# Values estimated by a neural network (not first-principles results)

copper(II) selenide (Fm-3m) by ML-DFT (r2SCAN) → λ × ρ_0 8.7 ×10⁻¹⁶ Ω m²
Fe13Si3 (Pm-3m) by ML-DFT (r2SCAN) → λ × ρ_0 11.2 ×10⁻¹⁶ Ω m²
AgSr2As (Amm2) by ML-DFT (r2SCAN) → λ × ρ_0 379 ×10⁻¹⁶ Ω m²
Ga2InPt8 (P-62m) by ML-DFT (r2SCAN) → λ × ρ_0 14.3 ×10⁻¹⁶ Ω m²
Nb3Te4 (P63/m) by ML-DFT (r2SCAN) → λ × ρ_0 48.5 ×10⁻¹⁶ Ω m²
Ga4CuZr5 (P4/mmm) by ML-DFT (r2SCAN) → λ × ρ_0 14.7 ×10⁻¹⁶ Ω m²
OsMn3 (Amm2) by ML-DFT (r2SCAN) → λ × ρ_0 16.6 ×10⁻¹⁶ Ω m²
NiSc4Ge5 (P4/mmm) by ML-DFT (r2SCAN) → λ × ρ_0 16.3 ×10⁻¹⁶ Ω m²
Ca3YBi4SbPt3 (P-6m2) by ML-r2SCAN+rVV10 → λ × ρ_0 41.9 ×10⁻¹⁶ Ω m²
RhNiSe (P4/nmm) by ML-DFT (r2SCAN) → λ × ρ_0 13.9 ×10⁻¹⁶ Ω m²
Ca14Zr3BeB9 (P-31c) by ML-DFT (r2SCAN) → λ × ρ_0 37.8 ×10⁻¹⁶ Ω m²
Ag6Zn3Al2La7Ca3 (Pmc21) by ML-DFT (r2SCAN) → λ × ρ_0 30.4 ×10⁻¹⁶ Ω m²
ZnCu2Pt6 (P-31m) by ML-DFT (r2SCAN) → λ × ρ_0 9.2 ×10⁻¹⁶ Ω m²
Ni4Ga3Ca2Ge5 (P63/m) by ML-DFT (r2SCAN) → λ × ρ_0 22.1 ×10⁻¹⁶ Ω m²
Hf21Ti8V3Zn32 (P-4) by ML-DFT (r2SCAN) → λ × ρ_0 46.1 ×10⁻¹⁶ Ω m²
Sn5Ag3Cu2Y6Ca4 (Fmm2) by ML-DFT (r2SCAN) → λ × ρ_0 43.7 ×10⁻¹⁶ Ω m²
InNbTi (C2/m) by ML-DFT (r2SCAN) → λ × ρ_0 17.3 ×10⁻¹⁶ Ω m²
GaInBa3Si2 (Imm2) by ML-DFT (r2SCAN) → λ × ρ_0 45.6 ×10⁻¹⁶ Ω m²
AlZnTi3 (Cmcm) by ML-DFT (r2SCAN) → λ × ρ_0 21.5 ×10⁻¹⁶ Ω m²
Hg2Ag5Ti2Ca5 (P6/m) by ML-DFT (r2SCAN) → λ × ρ_0 31.8 ×10⁻¹⁶ Ω m²
In2Zn2Ca (I4/mmm) by ML-DFT (r2SCAN) → λ × ρ_0 13.0 ×10⁻¹⁶ Ω m²
Ga3AuEu4 (Pmm2) by ML-DFT (r2SCAN) → λ × ρ_0 25.1 ×10⁻¹⁶ Ω m²
NiRu5Ti6 (Immm) by ML-DFT (r2SCAN) → λ × ρ_0 23.3 ×10⁻¹⁶ Ω m²
Ta5Pd3 (Cmmm) by ML-DFT (r2SCAN) → λ × ρ_0 10.4 ×10⁻¹⁶ Ω m²